A fitted model's guesses for possibly hypothetical materials (not calculations):

1. triclinic C12H14Br4Sr4O2Pt (P-1): ML-r2SCAN+rVV10 effective mass of electrons 3 m_0